Estimates from a network trained on simulations for known or invented materials.

RuMo (Pnma); ML-HSE; predicted energy band gap 0.0 eV
Ba2Ru2O7 (Ima2); ML-HSE; predicted energy band gap 1.7 eV
CsBiHf2S6 (C2/m); ML-HSE; predicted energy band gap 2.6 eV
Au6SiBi2 (Fm-3m); ML-HSE; predicted energy band gap 0.0 eV
KScP2S7 (P21/c); ML-HSE; predicted energy band gap 3.4 eV
Fe4Ni4Mo3W3Au2 (P-1); ML-HSE; predicted energy band gap 0.0 eV
In3TeSeS (P1); ML-HSEsol; predicted energy band gap 1.3 eV
ScGa2RhO6 (P2_1/m); ML-GW (G₀W₀@HSE06); predicted energy band gap 4.0 eV